amorphous Ga<sub>2</sub>O<sub>3</sub>-doped ZnO (12.4 mol% Ga<sub>2</sub>O<sub>3</sub>); ML-r2SCAN+rVV10 (remark: a learned potential made the glass); E: 90 GPa